Machine-learning estimates, not calculations

baddeleyite-type HfO2, F dopant on an O site complexed with a Nb dopant on a Hf site (F_O–Nb_Hf) by estimated HSE (remark: shallow levels aren't counted) → transition level above valence band (+2/+1) 3.39 eV
α-quartz SiO2, B dopant on a Si site complexed with a Ca dopant on a Si site (B_Si–Ca_Si) by ML-estimated HSE (remark: shallow levels aren't counted) → transition level above valence band (-1/-2) 3.53 eV
rhombohedral LaAlO3, Y dopant on a La site complexed with a La vacancy defect (Y_La–Vac_La) by ML-estimated HSE (remark: shallow levels aren't counted) → transition level above valence band (0/-1) 0.47 eV
A-type La2O3, Ag dopant on a La site complexed with a Mo dopant on a La site (Ag_La–Mo_La) by ML-HSE (remark: shallow levels aren't counted) → transition level above valence band (-4/-5) 5.18 eV
diamond cubic Si [Fd-3m], interstitial N next to interstitial Na by ML-estimated HSE (remark: shallow levels aren't counted) → transition level above valence band (+2/+1) 0.06 eV
zinc-blende GaAs [F-43m, cubic], In dopant on a Ga site complexed with Cr at an interstitial site (In_Ga–Cr_i) by ML-estimated HSE (remark: shallow levels aren't counted) → transition level above valence band (+2/+1) 0.11 eV
alpha-SnO [P4/nmm], K on Sn's site next to Mg on Sn's site by ML-predicted HSE (remark: shallow levels aren't counted) → transition level above valence band (0/-1) 0.15 eV
β-Si3N4 [P63/m], Be on Si's site next to O on N's site by ML-HSE (remark: shallow levels aren't counted) → transition level above valence band (0/-1) 0.53 eV